According to ML-r2SCAN+rVV10 and r2SCAN, hexagonal MgI in P6_3mc has a maximum longitudinal piezoelectric coefficient d33* of 11.3 pC/N.
At the ML-r2SCAN with HSE06 band edges level, the AgZn/c-BN(001) interface (remark: this method failed a lab check) shows a p-type Schottky barrier height of 2.87 eV.
At the ML-r2SCAN+rVV10 and HSE06 level, C8H8Br2CoN4 in I4122 shows a strongest IR peak position of 1586 cm⁻¹.
At the ML-r2SCAN level, BaP3NO11 in P21/c shows a r²SCAN energy gap without spin-orbit interaction of 3.31 eV.
According to ML-r2SCAN, tetragonal Y2InGe2 in P4/mbm has a B/G of 2.09.
According to ML-r2SCAN, triclinic C17H18ClNO in P1 has a hole polaron coupling constant (Froehlich alpha) of 4.8.
At the ML-r2SCAN level, tetragonal Sr2Pt4GaZn3 in P-4m2 shows a V/N of 19.4 Å³/atom.
According to ML-r2SCAN, tetragonal ordered Mo0.5W0.5Ir5Rh4 in P4/mmm has a degree of spin polarisation at the Fermi energy of -1 %.
At the ML-r2SCAN level, orthorhombic SrRhCuPb2 in Cmmm shows a N(EF) with SOC of 0.497 per eV per atom.
According to ML-r2SCAN, orthorhombic TiFe4Ge2 in Pnnm has a Debye temperature of 394 K.
At the ML-r2SCAN level, HoGdO3 in C2/c (at 300 K) shows a lattice thermal conductivity along the c axis of 5.3 W/m-K.
At the ML-r2SCAN+U shifted to the HSE06 gap level, MgV7Bi3P6O32 in C2 shows a threshold energy for direct absorption of 1 per micrometer of 2.17 eV.
At the ML-r2SCAN level, tetragonal Sr2Ag4Zn3Al in P-4m2 shows an imaginary part of the dielectric constant due to interband transitions at 1.25 eV of 28.8.
According to ML-r2SCAN, ZnUO4 in P21/c has a max. phononic bandgap width of 30 cm⁻¹.
At the ML-r2SCAN level, Ba2CuIn3Si4 in P-4m2 shows an imaginary part of the dielectric constant due to interband transitions at 1.25 eV of 15.8.
At the ML-r2SCAN level, trigonal Ca3ZrCu8 in P3m1 shows a color coordinate L* of 81.8.